Rough figures, taken from calculations and perturbed at random.

For the electron Schottky barrier of TaPt2 on SiGe(001) (remark: this method failed its lab check), approximate r²SCAN with HSE06 band edges yields about 0.58 eV.
The predicted hole Schottky barrier for Mg2Cu on 4H-SiC(0001) (remark: this method failed its lab check), using approximate r²SCAN with HSE06 band edges, is about 1.78 eV.
We consider interstitial potassium (K_{i}) diffusion in ordered zinc blende In0.5Ga0.5As (P-4m2, no. 115, charge state +1), for which the approximate r²SCAN diffusion barrier in the (0 0 1) plane (upper limit) is 1.1 eV.
With exchange and correlation described by approximate r²SCAN, the ΔE relative to the closest pair (lowest found, q = +2, d = 3.61 Å) for C on Si's site next to O on C's site in 4H-SiC (P63mc) is about 1.82 eV.
The approximate HSE06 E_bind (> 0 is attractive) for neutral defects for substitutional titanium on the gallium site paired with substitutional zirconium on the gallium site in beta-Ga2O3 (C2/m, no. 12) is about -0.2 eV.
With exchange and correlation described by approximate r²SCAN, the E_m in the (0 0 1) plane for S migration by the vacancy mechanism in GeO2 (P42/mnm, rutile, on O's site, paired with a vacancy of O, charge +2) is about 2.36 eV.
The predicted ideal work of separation (W_sep) for lanthanum oxychloride (001) (P4/nmm) on VFeSb(100) (F-43m), using approximate r²SCAN+rVV10, is 0.9 J/m^2.
As for substitutional fluorine on the oxygen site paired with substitutional indium on the gallium site in monoclinic Ga2O3, the ΔE relative to the closest pair (lowest found, q = +1, d = 3.65 Å) with approximate r²SCAN comes out at -0.06 eV.
